compound  space group  functional  maximum local magnetic moment [μB]
tetragonal Ni6GaO2  No. 107  ML-r2SCAN  0.52